Learned estimates of DFT results for materials that may not exist (not simulated directly)

At the ML-r2SCAN+rVV10 level, the cesium osmium phosphide Cs$_2$OsP$_2$ (Ibam) shows an enthalpy of formation of -0.40 eV per atom.
At the ML-r²SCAN level, ScMn$_2$SbO$_8$ (Cmmm) shows a m$_h$* of 1.96 m_0.
At the ML-r²SCAN level, the (01$\bar{1}$2) face of cobalt hydride Co$_7$H (R$\bar{3}$m) shows an E$_{vac}$ − E$_F$ of 4.65 eV.
According to ML-r2SCAN+rVV10, amorphous Ge$_{25}$As$_{15}$Se$_{60}$ (at.%) (remark: a learned potential made the glass) has a modulus of elasticity of 16.7 GPa.
At the ML-r²SCAN level, Pt as a dilute alloying solute in alpha-chromium shows a solution enthalpy referenced to the pure solute element of -0.20 eV.
According to ML-r2SCAN with HSE06's shift, amorphous (SrO)$_{0.89}$(SiO$_2$)$_{0.06}$(CaO)$_{0.05}$ (remark: a learned potential made the glass; this method failed a lab check) has a predicted E$_g$ (Tauc) of 3.82 eV.
According to ML-r²SCAN, As as a dilute alloying solute in rhodium metal (Fm$\bar{3}$m) has a solution enthalpy referenced to the pure solute element of -0.21 eV.
At the ML-RPBE level, the (210) surface of Gd2GeO5 (Pnma) shows a ΔE_CO* (RPBE) of -0.29 eV.
According to ML-r²SCAN, NaPa$_2$Tl$_3$Cu$_4$S$_8$ (Cmc2$_1$) has a predicted band gap of 0.98 eV.
According to ML-r²SCAN, the diniobium carbide (310) surface (I4/mcm) has an E$_{vac}$ − E$_F$ of 3.82 eV.
At the ML-r2SCAN+rVV10 level, strontium superoxide (P4$_1$2$_1$2) shows an enthalpy of formation of -1.20 eV per atom.
At the ML-r2SCAN+rVV10 with HSE06 band edges level, Fd-3m LaRu2(100) on I-42d CaGeN2(110) (remark: this method failed a lab check) shows a Schottky barrier Φ$_n$ of 2.11 eV.
At the ML-r2SCAN+rVV10 level, amorphous Ag$_{61}$Hf$_{30}$Se$_9$ (at.%) (remark: a learned potential made the glass) shows a dens. of 10.93 g/cm3.
At the ML-r²SCAN level, the zinc beryllium telluride ZnBe$_2$Te$_3$ (P6$_3$/mmc) shows an electronic contribution to the dielectric constant from r2SCAN of 7.49.
According to ML-HSE, LaVHO4 (P3m1) has a clamped-ion dielectric permittivity ε(∞) of 3.97.
At the ML-r²SCAN level, the (010) surface of HfVRu (Pmma) shows an E$_{vac}$ − E$_F$ of 4.22 eV.
According to ML-r²SCAN, Sc$_2$GeTe (R$\bar{3}$m) has an intrinsic resistivity at 300 K of 24.4 μΩ cm.
According to ML-r²SCAN, ordered Sr$_{0.75}$Ca$_{0.25}$O (Imm2) (remark: without LO-TO splitting) has a top zone-centre optical mode of 419 cm-1.
At the ML-r2SCAN+rVV10 with HSE06 band edges level, monolayer BiOBr on Cu(100) (remark: this method failed a lab check) shows a Schottky barrier Φ$_n$ of -0.51 eV.
At the ML-r2SCAN+rVV10 level, orthorhombic Au2BiCu4SmSe8 (Pmm2) shows a B$_0$ of 65 GPa.
At the ML-r2SCAN with HSE06's shift level, amorphous (BaO)$_{0.384}$(Ga$_2$O$_3$)$_{0.185}$(SiO$_2$)$_{0.291}$(B$_2$O$_3$)$_{0.139}$ (remark: a learned potential made the glass; this method failed a lab check) shows a predicted E$_g$ (Tauc) of 5.11 eV.
At the ML-HSE level, Ba$_3$Te$_4$O$_{11}$ (C2/m) shows a clamped-ion dielectric permittivity ε(∞) of 3.50.
According to ML-r2SCAN+rVV10 with HSE06 band edges, Al(Sn) in monoclinic Ag2HgSnTe3S (Cm, no. 8) (in the growth that favours it most) (remark: further charges may be stable) has a defect formation energy with E$_F$ halfway between the VBM and CBM of 0.75 eV.
According to ML-r2SCAN+rVV10, amorphous In$_{68}$Ga$_{32}$ (at.%) (remark: a learned potential made the glass) has a modulus of elasticity of 41.4 GPa.
According to an ML model of a learned potential, amorphous As$_{10}$Sb$_{13}$Se$_{77}$ (at.%) has a dens. of 4.57 g/cm3.
At the ML-r2SCAN+U and HSE06 level, iron(II) niobate (P4$_2$/mnm) shows a static dielectric constant of 51.1.
At the ML-r2SCAN+rVV10 level, a-InAlZnOx (In:Al:Zn = 64:30:6) (remark: a learned potential made the glass) shows a per-atom formation energy of -2.19 eV per atom.
At the ML-r²SCAN level, rhodium containing dissolved tin at 600 kelvin shows a free energy of grain boundary segregation of -0.54 eV.
According to ML-r2SCAN+rVV10 with HSE06 band edges, a cubic TaN(100) contact on orthorhombic PtGeSe(010) (remark: this method failed a lab check) has a Schottky barrier Φ$_n$ of 0.30 eV.
According to ML-r2SCAN with HSE06 band edges, In$_2$AsP(110) with a VNi$_2$ overlayer (remark: this method failed a lab check) has a Schottky barrier Φ$_n$ of -0.11 eV.
At the ML-r²SCAN level, the (211) face of Ta-Nb compound TaNb$_{11}$ (Immm) shows an E$_{vac}$ − E$_F$ of 3.91 eV.
At the ML-r2SCAN+rVV10 with HSE06 band edges level, the Ag(100)/1L ZrS$_2$ junction (remark: this method failed a lab check) shows a Schottky barrier Φ$_n$ of 0.31 eV.